{"formula": "double-layer Nb3Cl8", "xc": "ML-r2SCAN+rVV10", "remark": "this method failed a lab check", "work of separation [J/m2]": 0.232}
{"formula": "double-layer TaAlS4", "xc": "ML-r2SCAN+rVV10", "remark": "this method failed a lab check", "work of separation [J/m2]": 0.273}
{"formula": "bilayer InO(OH)", "xc": "ML-r2SCAN+rVV10", "remark": "this method failed a lab check", "work of separation [J/m2]": 0.686}
{"formula": "bilayer CoPdS4", "xc": "ML-r2SCAN+rVV10", "remark": "this method failed a lab check", "work of separation [J/m2]": 0.704}
{"formula": "double-layer Ta3RhSe8", "xc": "ML-r2SCAN+rVV10", "remark": "this method failed a lab check", "work of separation [J/m2]": 0.342}
{"formula": "bilayer TaSe2", "xc": "ML-r2SCAN+rVV10", "remark": "this method failed a lab check", "work of separation [J/m2]": 0.359}
{"formula": "double-layer GaSiTe3", "xc": "ML-r2SCAN+rVV10", "remark": "this method failed a lab check", "work of separation [J/m2]": 0.271}
{"formula": "double-layer GeSe2I2", "xc": "ML-r2SCAN+rVV10", "remark": "this method failed a lab check", "work of separation [J/m2]": 0.222}